The following values are all machine-learning estimates of the named functional's results, rather than calculations or measurements. Some random noise has been added.

ML-estimated HSE binding energy (positive if they attract) (between neutral defects) for a boron atom occupying a silicon lattice site complexed with a germanium atom occupying a silicon lattice site (B$_\text{Si}$–Ge$_\text{Si}$) in quartz (SiO$_2$) (P3$_2$21, No. 154): 1.5 eV.
In ML-estimated r²SCAN, the dopant segregation energy (positive if the dopant prefers the semiconductor interior to every interface site) associated with the Pt_i defect at an interface site in the La (fcc)/Ge(110) stack (remark: an idealized interface) is -3.3 eV.
Our ML-estimated r²SCAN estimate of the dopant segregation energy for the N_Ge substitutional defect in the interfacial region of Cd/Ge(100) (remark: an idealized interface) is -0.98 eV.
[ML-estimated HSE] The pair binding energy (energy released on pairing) for neutral defects for a missing titanium atom complexed with the ruthenium interstitial in rutile (O2Ti) is 7.1 eV.
With ML-estimated r²SCAN, the best-site segregation energy (interface minus semiconductor interior) for indium on the Si sublattice sitting between the Mo (bcc) film and the Si(100) surface (remark: an idealized interface) is -1.27 eV.
Method: ML-estimated HSE; property: total binding energy (fully separated minus clustered, neutral charge states throughout); structure: a cluster of one B and one Ge substituted next to a vacancy in diamond cubic Si (Fd-3m); value: 1.53 eV.
Next is NiAl(110) bonded to MoSi2(001) (molybdenum disilicide type) with 6.5e14 carbon atoms per square centimetre in between (remark: not checked against measurements), where ML-estimated r²SCAN puts the work of separation after relaxation at 2.3 J/m2.
Applied to a single nickel interstitial at the buried interface of V3Ge-covered Si(111) (remark: an idealized interface), ML-estimated r²SCAN gives the interface segregation energy (referenced to the dopant inside the semiconductor, negative if the best interface site attracts it) as -2.0 eV.
Method: ML-estimated r²SCAN; property: segregation energy per atom (most stable interface position minus a position inside the semiconductor); structure: amorphous Y0.6B0.4O1.5 on Si(100) with an interstitial aluminum atom at the interface (remark: an idealized interface; a learned potential made the glass); value: -1.4 eV.
The value we adopt for the ML-estimated HSE binding energy (positive if they attract) (between neutral defects) of a complex of interstitial Au and interstitial Cu (Au_i–Cu_i) in zircon-type hafnium orthosilicate is 3.2 eV.
Using ML-estimated r²SCAN, we find that the segregation energy (final minus initial energy as the dopant leaves the semiconductor interior for the best interface site) for a single silver interstitial at the interface of ScB12 (relaxed from COD 1511397) on Ge(110) (remark: an idealized interface) is about -2.1 eV.
The ML-estimated HSE result for the binding energy (positive if they attract) (between neutral defects) of the Bi_O-Au_i associate in tetragonal germanium dioxide is 1.5 eV.
Checked the ML-estimated r²SCAN interface segregation energy (lowest-energy interface site minus semiconductor bulk site) for the zirconium interstitial at the buried interface of Eu-covered Si(100) (remark: an idealized interface) and got -3.4 eV.
The ML-estimated HSE result for the defect-pair binding energy (all species neutral, positive for attraction) of nitrogen at a site normally held by S and a single tellurium atom replacing S side by side in single-layer WS2 is about 1.0 eV.
